# Machine-learning estimates for known or invented materials (not first-principles results)

SrMgS2 (space group Pnma), at 300 K | ML-r²SCAN+rVV10 | median τ_ph (heat carriers) 4 ps
triclinic In₂SnMoSO₁₁ (space group P1) | ML-DFT (r2SCAN) | phonon free energy at 200 K 66 meV/atom
Mg8FeGa5 (space group I-4) | ML-DFT (r2SCAN) | real permittivity ε′ at 633 nm -22
VLa2 (space group R3m) | ML-r²SCAN+rVV10 | magnitude of the spin polarization at the Fermi level 1 %
tetragonal lanthanum magnesium tin nitride La₂MgSnN (space group P4/mmm) | ML-DFT (r2SCAN) | solar absorptivity of the opaque material 55 %
tetragonal intermetallic YCu₂Ga₂ (space group P4/nmm) | ML-DFT (r2SCAN) | largest magnetic moment from the spin density integrated over an atomic sphere 0.2 Bohr magnetons
tetragonal ordered Hf₀.₅Zr₀.₅In (space group I4₁/amd), neutral zirconium vacancy, Zr-rich | ML-DFT (r2SCAN) | change in net magnetic moment 0.0 Bohr magnetons
Cmcm NaAlF₄(010) covered by Fm3̄m LaS(100) | ML-r²SCAN+rVV10 with HSE06 band edges (remark: this method failed a lab check) | E_F − E_v at the interface 8.1 eV
Au2In2Bi (space group Cmc21) | ML-DFT (r2SCAN) | width of the photon-energy range with hyperbolic dispersion 0.00 eV
trigonal strontium tin oxide SrSn₄O₉ (space group P321) | ML-hybrid DFT (HSE06) | birefringence δ 0.03
BaCaPF (space group P4/nmm) | ML-DFT (r2SCAN) | strongest IR peak position 235 cm^-1
Ca7V9Se22 (space group P63/mmc) | ML-DFT (r2SCAN) | optical absorption per unit volume of a small spherical particle in water between 700 and 1350 nm 3.0 μm²/μm³
ZrAu2 (space group Immm) | ML-DFT (r2SCAN) | C12 143 GPa
Ca2Y2LuBeSi5 (space group R3m) | ML-DFT (r2SCAN) | absorptive part ε_2 of the complex permittivity for 633 nm light 14
trigonal Al₁₅Ge₁₆MoO₄₈ (space group P312) | ML-DFT (r2SCAN) | volume magnetization μ_0M 0.04 T
tetragonal ordered Hf₀.₅Ti₀.₅AuGe₂ (space group P4mm) | ML-DFT (r2SCAN) | RMS Fermi velocity 5.2 ×10⁵ m/s